Surrogate-model predictions

Compound & Space group & Case & Theory & Result \\
\hline
monoclinic HfO2 & P21/c & La on Hf's site next to interstitial N & ML-HSE & binding energy (positive if they attract) (between neutral defects) 2.55 eV \\
theta-Al2O3 & C2/m & Ca on Al's site next to interstitial Co & ML-HSE & binding energy (positive if they attract) (Fermi level at the conduction band's bottom) 0.11 eV \\
alpha-quartz SiO2 & P3221 & Al on Si's site next to Be on Si's site & ML-HSE & binding energy (positive if they attract) (Al_Si(-1) + Be_Si(-2) → Al_Si–Be_Si(-3)) -2.1 eV \\
beta-carborundum & - & Si-site Be complexed with Si-site Na (Be_Si–Na_Si) & ML-HSE & binding energy (positive if they attract) (Be_Si(0) + Na_Si(+1) → Be_Si–Na_Si(+1)) 1.32 eV \\
diamond cubic elemental silicon & No. 227 & substitutional N dopant complexed with a substitutional Ti dopant (N_Si–Ti_Si) & ML-estimated HSE & binding energy (positive if they attract) (Fermi level at the valence band's top) 0.91 eV \\
wurtzite GaN & P63mc & Ca on Ga's site next to Sc on Ga's site & surrogate HSE & binding energy (positive if they attract) (Ca_Ga(-1) + Sc_Ga(0) → Ca_Ga–Sc_Ga(-1)) 0 eV \\